These calculated values have been blurred a little, so none is exact.

At the approximate hybrid DFT (HSE06) level, the metastable trap depth E_c − E_t (+/0) for an Al–O defect pair (Al_Zn–O_i) in monoclinic InGaZnO4 (P2/m, No. 10, an ordered alloy) is 0.57 eV.
The table lists the approximate hybrid DFT (HSE06) trap depth E_c − E_t (+/0) for a Mg–Si defect pair (Mg_Al–Si_Al) in theta-Al2O3 as about 6.34 eV.
The short answer is that the approximate DFT (r2SCAN) dopant–vacancy binding energy (positive for a bound pair) for vacancy-assisted diffusion of substitutional Ag on Al sites in cubic Al (Fm-3m, No. 225, fcc) is 0.12 eV.
For the Ru2Si(001)/SrTiO3(110) interface (remark: this method failed a lab check: work of separation), approximate r2SCAN+rVV10 gives the work of separation W_sep as 2.0 J m⁻².
Entry for the junction between In0.1875Ga0.8125As and Al0.1875Ga0.8125As (substrate: GaAs(001)): approximate HSE06+SOC barrier height for electrons going from In0.1875Ga0.8125As to Al0.1875Ga0.8125As = 0.36 eV.
What does approximate hybrid DFT (HSE06) give for the energy change on moving the impurity from the interior of GaN to the interior of Al0.25Ga0.75N of Cl as an interstitial at the interface of Al0.25Ga0.75N on GaN(0001) (2.85×10¹⁴ per cm²) (remark: a nearly equal site gives another shift)? -0.03 eV.
Our approximate r2SCAN with HSE06 band edges estimate of the Φ_Bp for BeTe(110) covered by TiNi (remark: this method failed its lab check) is about 1.32 eV.
Approximate r2SCAN+rVV10 with HSE06 band edges barrier height for holes going from HfS2 to LaOI for LaOI/HfS2 bilayer (remark: this method failed a lab check: barrier for holes): -0.4 eV.
Next is a Ba–Zr defect pair (Ba_Hf–Zr_Hf) in monoclinic HfO2 (remark: the host may rearrange around Ba_Hf–Zr_Hf(0)), where approximate DFT (r2SCAN) puts the metastable trap level E_t − E_v (0/-) at 0.6 eV.
The approximate hybrid DFT (HSE06) functional places the trap level E_t − E_v (4+/2+) for a S–Zr defect pair (S_O–Zr_Hf) in monoclinic HfO2 at about 2.0 eV.
In the approximate r2SCAN+rVV10 description of the CaSe(100)/Cu2CdSiSe4(010) interface, the work of separation W_sep is about 0.65 J m⁻².
Entry for vacancy-assisted diffusion of substitutional C on O sites in tetragonal ZrSiO4 (I4_1/amd, No. 141, zircon-type, -2 charge state): approximate DFT (r2SCAN) energy at the top of the highest solute-atom jump = 3.84 eV.
